Output of a DFT surrogate for known or invented materials (not calculations)

crystal	symmetry	functional	result
Ca2YRuO6	P21/c	ML-r2SCAN shifted to the HSE06 gap	predicted blueshift of the absorption onset from the bandgap 0.418 eV
O9 Si1 V3	#9	ML-r2SCAN+U and HSE06	largest longitudinal piezoelectric charge coefficient 2.7 pC/N